Sr3Al2H8Rh4I16 (space group R3, No. 146) was studied in ML-hybrid DFT (HSE06), where its estimated band-gap energy equals 2.22 eV.
Sc4In2O9(0 0 1) surface (space group P-1, No. 2) (from the bulk band edges) was studied in ML-hybrid DFT (HSE06), where its VBM depth below vacuum equals 6.87 eV.
Within ML-hybrid DFT (HSE06), GaGeTaO6 (space group P42nm, No. 102) is found to have an estimated band-gap energy of 3.93 eV.
Within ML-DFT (r2SCAN), KCu7CdO2(ReO3)2Cl9 (space group C2/m, No. 12) is found to have an effective mass of electrons of 8.1 m_0.